Ca$_6$TiGe (P4/mmm)
functional: ML-DFT (r2SCAN)
imaginary part of the dielectric constant due to interband transitions at 0.75 eV: 38

ZrAuLa2 (Cmcm)
functional: ML-DFT (r2SCAN)
imaginary part of the dielectric constant due to interband transitions at 0.75 eV: 54

Np$_3$Se$_4$ (I$\bar{4}$3d)
functional: ML-DFT (r2SCAN)
imaginary part of the dielectric constant due to interband transitions at 0.75 eV: 12

Sc$_2$YCa (P4mm)
functional: ML-DFT (r2SCAN)
imaginary part of the dielectric constant due to interband transitions at 0.75 eV: 42